Estimates, from a fitted model

For each compound: ML-estimated Youngs modulus [GPa]; ML-estimated coefficient of thermal conductivity [W/(m K)]
Ti0.06Zr0.94O0.14N0.77 = 330, 24
Ti$_{0.9}$Ta$_{0.1}$C = 471, 35
Sm$_4$PdN$_3$ = 152, 10
Cs$_3$Si$_4$Hg = 24.1, 0.75
CeIn$_2$Cu = 85, 14
PdAs (Pm-3m) = 89, 20
Au$_2$MoB$_4$ = 241, 23
Hf$_2$Ni$_9$Sn = 226, 5.3
Co$_2$MoB$_{3.6}$Si$_{0.4}$ (Immm) = 413, 22
Zr$_2$Zn$_6$NiSb$_3$As$_2$ = 93, 4.7
Ti3Al1.1C1.7N0.1 = 291, 31
SeBr$_2$O$_6$ = 26.7, 2.0
Rh$_2$CoSn = 179, 38
H$_3$C$_6$O$_2$N = 19.7, 3.7
La$_{0.91}$Ho$_{2.09}$NbO$_7$ = 190, 0.9
Gd$_{0.17}$Ta$_{0.83}$C$_{0.94}$ (Fm-3m) = 433, 20